Surrogate-model predictions

{"formula": "baddeleyite (zirconia)", "case": "substitutional Ca on the Zr site next to substitutional Sb on the Zr site", "xc": "ML-HSE06", "binding energy Eb (isolated defects minus complex) for neutral pair from neutral constituents [eV]": 2.71}
{"formula": "3C-gallium phosphide", "case": "substitutional Al on the Ga site next to substitutional K on the Ga site", "xc": "ML-HSE06", "binding energy Eb (isolated defects minus complex) for neutral pair from neutral constituents [eV]": 0.24}
{"formula": "m-hafnium oxide", "case": "substitutional Ta on the Hf site next to substitutional W on the Hf site", "xc": "ML-predicted HSE06", "binding energy Eb (isolated defects minus complex) for Ta_Hf• + W_Hf× → (Ta_Hf–W_Hf)• [eV]": 0.06}
{"formula": "diamond cubic silicon", "sg": "Fd-3m, cubic", "case": "F at an interstitial site next to H at an interstitial site", "xc": "estimated HSE06", "binding energy Eb (isolated defects minus complex) for neutral pair from neutral constituents [eV]": 2.07}
{"formula": "beta-Si3N4", "sg": "P63/m", "case": "Be on Si's site next to P on Si's site", "xc": "estimated HSE06", "binding energy Eb (isolated defects minus complex) for neutral pair from neutral constituents [eV]": 5.06}
{"formula": "alpha-SnO", "sg": "P4/nmm", "case": "As on Sn's site next to interstitial H", "xc": "ML-HSE06", "binding energy Eb (isolated defects minus complex) for neutral pair from neutral constituents [eV]": 1.11}
{"formula": "CuAu-type In0.5Ga0.5As", "case": "substitutional Zn on the Ga site next to Co at an interstitial site, an ordered alloy", "xc": "estimated HSE06", "binding energy Eb (isolated defects minus complex) for Zn_Ga′ + Co_i• → (Zn_Ga–Co_i)× [eV]": 0.46}
{"formula": "beta-gallium oxide", "case": "substitutional S on the O site next to a native O interstitial", "xc": "ML-predicted HSE06", "binding energy Eb (isolated defects minus complex) for S_O× + O_i× → (S_O–O_i)× [eV]": 0.58}
{"formula": "diamond-cubic germanium", "case": "substitutional Ga impurity next to a substitutional Te impurity", "xc": "estimated HSE06", "binding energy Eb (isolated defects minus complex) for EF = Ev + Eg/2 [eV]": 0.83}
{"formula": "w-aluminum nitride", "case": "substitutional Mn on the Al site next to substitutional Ti on the Al site", "xc": "ML-HSE06", "binding energy Eb (isolated defects minus complex) for neutral pair from neutral constituents [eV]": 2.04}
{"formula": "h-boron nitride", "sg": "P6_3/mmc, hexagonal", "case": "substitutional Hf on the B site next to substitutional S on the N site", "xc": "ML-HSE06", "binding energy Eb (isolated defects minus complex) for Hf_B′ + S_N• → (Hf_B–S_N)× [eV]": 2.39}
{"formula": "β-silicon carbide", "case": "substitutional Br on the C site next to substitutional Pd on the C site", "xc": "ML-estimated HSE06", "binding energy Eb (isolated defects minus complex) for Br_C• + Pd_C′′ → (Br_C–Pd_C)′ [eV]": 1.37}
{"formula": "hexagonal lanthanum oxide", "sg": "P-3m1, trigonal", "case": "substitutional K on the La site next to substitutional Re on the La site", "xc": "ML-estimated HSE06", "binding energy Eb (isolated defects minus complex) for K_La′′ + Re_La••• → (K_La–Re_La)• [eV]": 1.11}
{"formula": "zinc-blende InP", "sg": "F-43m", "case": "vacancy of In next to interstitial C", "xc": "surrogate HSE06", "binding energy Eb (isolated defects minus complex) for neutral pair from neutral constituents [eV]": 3.24}
{"formula": "alpha-quartz silica", "sg": "P3_221, trigonal", "case": "substitutional Sr on the Si site next to a vacant Si site", "xc": "ML-estimated HSE06", "binding energy Eb (isolated defects minus complex) for neutral pair from neutral constituents [eV]": 4.63}
{"formula": "θ-alumina", "sg": "C2/m, monoclinic", "case": "substitutional Cd on the Al site next to substitutional Mg on the Al site", "xc": "ML-estimated HSE06", "binding energy Eb (isolated defects minus complex) for Cd_Al′ + Mg_Al′ → (Cd_Al–Mg_Al)′′ [eV]": -0.52}
{"formula": "wurtzite gallium nitride", "sg": "P6_3mc, hexagonal", "case": "substitutional Te on the N site next to O at an interstitial site", "xc": "estimated HSE06", "binding energy Eb (isolated defects minus complex) for Te_N• + O_i′′ → (Te_N–O_i)′ [eV]": 1.47}
{"formula": "HfZrO4", "sg": "Pc", "case": "Be on Hf's site next to Li on Hf's site, an ordered alloy", "xc": "ML-estimated HSE06", "binding energy Eb (isolated defects minus complex) for Be_Hf′′ + Li_Hf′ → (Be_Hf–Li_Hf)′′′ [eV]": 0.86}
{"formula": "bixbyite indium oxide", "case": "substitutional Nb on the In site next to a vacant O site", "xc": "ML-predicted HSE06", "binding energy Eb (isolated defects minus complex) for Nb_In•• + Va_O•• → (Nb_In–Va_O)•••• [eV]": -1.28}
{"formula": "anatase titanium dioxide", "sg": "I4_1/amd, tetragonal", "case": "substitutional Ca on the Ti site next to a vacant O site", "xc": "estimated HSE06", "binding energy Eb (isolated defects minus complex) for Fermi level at the host's own trapped hole's level [eV]": -0.24}
{"formula": "disilicon dinitride oxide", "sg": "Cmc2_1, orthorhombic", "case": "substitutional S on the N site next to a vacant O site", "xc": "ML-predicted HSE06", "binding energy Eb (isolated defects minus complex) for neutral pair from neutral constituents [eV]": 1.12}
{"formula": "zinc-blende ZnS", "sg": "F-43m", "case": "interstitial Fe next to interstitial vanadium (V, which isn't a vacancy)", "xc": "ML-HSE06", "binding energy Eb (isolated defects minus complex) for Fe_i• + vanadium_i•• → (Fe_i–vanadium_i)••• [eV]": -0.54}
{"formula": "rhombohedral lanthanum aluminate", "sg": "R-3c, rhombohedral", "case": "substitutional Fe on the La site next to substitutional W on the La site", "xc": "surrogate HSE06", "binding energy Eb (isolated defects minus complex) for Fe_La• + W_La••• → (Fe_La–W_La)•••• [eV]": 0.08}
{"formula": "C-type yttrium oxide", "case": "substitutional Ca on the Y site next to K at an interstitial site", "xc": "surrogate HSE06", "binding energy Eb (isolated defects minus complex) for n-type limit, EF = Ec [eV]": 0.11}
{"formula": "zinc-blende Si0.5Ge0.5", "case": "substitutional S on the Si site next to N at an interstitial site, an ordered alloy", "xc": "ML-HSE06", "binding energy Eb (isolated defects minus complex) for S_Si× + N_i′ → (S_Si–N_i)′ [eV]": 0.77}
{"formula": "rutile GeO2", "sg": "P42/mnm", "case": "Mg on Ge's site next to Sb on Ge's site", "xc": "surrogate HSE06", "binding energy Eb (isolated defects minus complex) for p-type limit, EF = Ev [eV]": 0.12}